Machine-learning estimates, not calculations

At the ML-r2SCAN+rVV10 level, Ni(111) deposited on MgTiO3(10−14) (ilmenite type) (remark: this method failed a lab check: a work of adhesion's change between two substrates) shows a work of separation of 1.28 J m⁻².